These calculated values have been blurred a little, so none is exact

With approximate HSE, we obtain for F on O's site next to Zr on Hf's site in HfO2 (Pca21) (remark: some electrons of F_O–Zr_Hf(-3) may be the host's own) a transition level above valence band (0/-3) of 5.36 eV.